Q: What does ML-r2SCAN with hybrid band edges give for Ho0.7Ti0.3O1.65 in contact with GaAs (remark: a learned potential made the glass; this method failed a lab check; 4f levels left out)?
A: The conduction band offset (Ho0.7Ti0.3O1.65 minus GaAs) is 1.66 eV.

Q: What does ML-r2SCAN with hybrid band edges give for Sc2Ti2O7 in contact with GaAs (remark: a learned potential made the glass; this method failed a lab check)?
A: The conduction band offset (Sc2Ti2O7 minus GaAs) is 1.06 eV.

Q: What does ML-r2SCAN with hybrid band edges give for Nb0.5Sc0.5O1.22N0.52 in contact with InSb (remark: a learned potential made the glass; this method failed a lab check)?
A: The conduction band offset (Nb0.5Sc0.5O1.22N0.52 minus InSb) is 1.75 eV.

Task: estimate the ML-r2SCAN with hybrid band edges result for Si0.7Ge0.3O2 in contact with InGaAs2 (remark: a learned potential made the glass; this method failed a lab check).
Answer: conduction band offset (Si0.7Ge0.3O2 minus InGaAs2) 3.58 eV

Q: What does ML-r2SCAN with hybrid band edges give for Ta0.6Mg0.4O1.9 in contact with 4H-SiC (remark: a learned potential made the glass; this method failed a lab check)?
A: The conduction band offset (Ta0.6Mg0.4O1.9 minus 4H-SiC) is 0.52 eV.

Q: What does ML-r2SCAN with hybrid band edges give for Al0.9Ca0.1O0.88N0.38 in contact with GaN (remark: a learned potential made the glass; this method failed a lab check)?
A: The conduction band offset (Al0.9Ca0.1O0.88N0.38 minus GaN) is 1.90 eV.

Task: estimate the ML-r2SCAN with hybrid band edges result for In0.8Ti0.2O1.6 in contact with In2AsP (remark: a learned potential made the glass; this method failed a lab check).
Answer: conduction band offset (In0.8Ti0.2O1.6 minus In2AsP) 0.27 eV

Q: What does ML-r2SCAN with hybrid band edges give for Al0.5Zr0.5O1.07N0.46 in contact with Si (remark: a learned potential made the glass; this method failed a lab check)?
A: The conduction band offset (Al0.5Zr0.5O1.07N0.46 minus Si) is 0.88 eV.

Task: estimate the ML-r2SCAN with hybrid band edges result for Y0.9La0.1O1.5 in contact with 4H-SiC (remark: a learned potential made the glass; this method failed a lab check).
Answer: conduction band offset (Y0.9La0.1O1.5 minus 4H-SiC) -0.14 eV

Task: estimate the ML-r2SCAN with hybrid band edges result for LaO0.91P0.39 in contact with GaN (remark: a learned potential made the glass; this method failed a lab check).
Answer: conduction band offset (La1O0.91P0.39 minus GaN) 0.91 eV

Task: estimate the ML-r2SCAN with hybrid band edges result for Ti0.9Dy0.1O1.95 in contact with Ge (remark: a learned potential made the glass; this method failed a lab check; 4f levels left out).
Answer: conduction band offset (Ti0.9Dy0.1O1.95 minus Ge) 1.19 eV

Task: estimate the ML-r2SCAN with hybrid band edges result for B0.7Lu0.3O1.29N0.14 in contact with GaN (remark: a learned potential made the glass; this method failed a lab check).
Answer: conduction band offset (B0.7Lu0.3O1.29N0.14 minus GaN) 3.32 eV

Q: What does ML-r2SCAN with hybrid band edges give for La0.7Zn0.3O1.16N0.13 in contact with 1L-MoSe2 (remark: a learned potential made the glass; this method failed a lab check)?
A: The conduction band offset (La0.7Zn0.3O1.16N0.13 minus MoSe2) is 2.62 eV.

Task: estimate the ML-r2SCAN with hybrid band edges result for amorphous Mg0.6Hf0.4O1.4 on 4H-SiC (remark: a learned potential made the glass; this method failed a lab check).
Answer: conduction band offset (Mg0.6Hf0.4O1.4 minus 4H-SiC) 0.53 eV

Task: estimate the ML-r2SCAN with hybrid band edges result for amorphous Ge0.6Zn0.4O1.6 on GaN (remark: a learned potential made the glass; this method failed a lab check).
Answer: conduction band offset (Ge0.6Zn0.4O1.6 minus GaN) 0.62 eV

Task: estimate the ML-r2SCAN with hybrid band edges result for amorphous B0.9La0.1O1.5 on Si (remark: a learned potential made the glass; this method failed a lab check).
Answer: conduction band offset (B0.9La0.1O1.5 minus Si) 3.27 eV

Task: estimate the ML-r2SCAN with hybrid band edges result for Ge0.8Lu0.2O1.9 in contact with 4H-SiC (remark: a learned potential made the glass; this method failed a lab check).
Answer: conduction band offset (Ge0.8Lu0.2O1.9 minus 4H-SiC) -0.02 eV

Task: estimate the ML-r2SCAN with hybrid band edges result for Ca0.7La0.3O1.15 in contact with 1L-MoS2 (remark: a learned potential made the glass; this method failed a lab check).
Answer: conduction band offset (Ca0.7La0.3O1.15 minus MoS2) 3.32 eV

Task: estimate the ML-r2SCAN with hybrid band edges result for Si0.7Er0.3O1.85 in contact with 3C-SiC (remark: a learned potential made the glass; this method failed a lab check; 4f levels left out).
Answer: conduction band offset (Si0.7Er0.3O1.85 minus 3C-SiC) 3.28 eV

Q: What does ML-r2SCAN with hybrid band edges give for Si0.9Sr0.1O1.9 in contact with GaN (remark: a learned potential made the glass; this method failed a lab check)?
A: The conduction band offset (Si0.9Sr0.1O1.9 minus GaN) is 3.65 eV.

Task: estimate the ML-r2SCAN with hybrid band edges result for amorphous Si0.7Mg0.3O1.7 on Ge (remark: a learned potential made the glass; this method failed a lab check).
Answer: conduction band offset (Si0.7Mg0.3O1.7 minus Ge) 3.95 eV

Q: What does ML-r2SCAN with hybrid band edges give for Si0.7Hf0.3O2 in contact with Si3Ge (remark: a learned potential made the glass; this method failed a lab check)?
A: The conduction band offset (Si0.7Hf0.3O2 minus Si3Ge) is 2.81 eV.

Q: What does ML-r2SCAN with hybrid band edges give for amorphous HfO2 on monolayer MoSe2 (remark: a learned potential made the glass; this method failed a lab check)?
A: The conduction band offset (HfO2 minus MoSe2) is 1.90 eV.

Task: estimate the ML-r2SCAN with hybrid band edges result for amorphous Mg0.7Al0.3O0.84N0.21 on GaN (remark: a learned potential made the glass; this method failed a lab check).
Answer: conduction band offset (Mg0.7Al0.3O0.84N0.21 minus GaN) 0.91 eV

Task: estimate the ML-r2SCAN with hybrid band edges result for In0.8Y0.2O1.5 in contact with SiGe3 (remark: a learned potential made the glass; this method failed a lab check).
Answer: conduction band offset (In0.8Y0.2O1.5 minus SiGe3) -0.62 eV

Task: estimate the ML-r2SCAN with hybrid band edges result for Ta0.7La0.3O1.6N0.4 in contact with Si3Ge (remark: a learned potential made the glass; this method failed a lab check).
Answer: conduction band offset (Ta0.7La0.3O1.6N0.4 minus Si3Ge) 0.96 eV

Q: What does ML-r2SCAN with hybrid band edges give for amorphous Al0.7Ta0.3O1.8 on monolayer WSe2 (remark: a learned potential made the glass; this method failed a lab check)?
A: The conduction band offset (Al0.7Ta0.3O1.8 minus WSe2) is 1.02 eV.

Task: estimate the ML-r2SCAN with hybrid band edges result for amorphous Hf0.8La0.2O1.38N0.35 on GaN (remark: a learned potential made the glass; this method failed a lab check).
Answer: conduction band offset (Hf0.8La0.2O1.38N0.35 minus GaN) 1.41 eV

Q: What does ML-r2SCAN with hybrid band edges give for Al0.5Sm0.5O1.09N0.27 in contact with 4H-SiC (remark: a learned potential made the glass; this method failed a lab check; 4f levels left out)?
A: The conduction band offset (Al0.5Sm0.5O1.09N0.27 minus 4H-SiC) is 0.41 eV.

Task: estimate the ML-r2SCAN with hybrid band edges result for Al0.7Y0.3O1.5 in contact with 1L-MoS2 (remark: a learned potential made the glass; this method failed a lab check).
Answer: conduction band offset (Al0.7Y0.3O1.5 minus MoS2) 2.76 eV

Q: What does ML-r2SCAN with hybrid band edges give for B0.9Al0.1O1.5 in contact with InAs (remark: a learned potential made the glass; this method failed a lab check)?
A: The conduction band offset (B0.9Al0.1O1.5 minus InAs) is 5.11 eV.

Q: What does ML-r2SCAN with hybrid band edges give for HfZnO3 in contact with Ge (remark: a learned potential made the glass; this method failed a lab check)?
A: The conduction band offset (HfZnO3 minus Ge) is 1.84 eV.